Properties predicted by machine learning for possibly hypothetical materials

Task: estimate the ML-DD-RSH-CAM result for Vac_P in ordered Ga0.875In0.125P in F-43m (remark: further charges may be stable).
Answer: transition level ε(+1/0) measured from the VBM 1.26 eV

Q: What does ML-r2SCAN with HSE06 band edges give for O_i in yttrium thallium oxide (Y3Tl5O12) in Ia-3d (remark: further charges may be stable)?
A: The transition level ε(+1/0) measured from the VBM is 0.98 eV.

Q: What does ML-HSE06 give for Vac_Nb in SrSb2Nb2O9 in Cmc21 (remark: further charges may be stable)?
A: The transition level ε(+1/0) measured from the VBM is 0.66 eV.

Q: What does ML-DD-RSH-CAM give for F_O in Na4At2O in I4/mmm (remark: further charges may be stable)?
A: The transition level ε(+1/0) measured from the VBM is 4.01 eV.

Q: What does ML-HSE06 give for Zn on K's site in K2Zn3F8 in C2/m (remark: further charges may be stable)?
A: The transition level ε(+1/0) measured from the VBM is 5.01 eV.

Q: What does ML-HSE06 give for Ba_i in barium indium phosphide (Ba3InP3) in Cmce (remark: further charges may be stable)?
A: The transition level ε(+1/0) measured from the VBM is 1.38 eV.

Task: estimate the ML-HSE06 result for N on Al's site in GaAl7N8 in Cm (remark: further charges may be stable).
Answer: transition level ε(+1/0) measured from the VBM 2.24 eV

Q: What does ML-HSE06 give for Te_i in Y2Te2Se in R-3m (remark: further charges may be stable)?
A: The transition level ε(+1/0) measured from the VBM is 0.29 eV.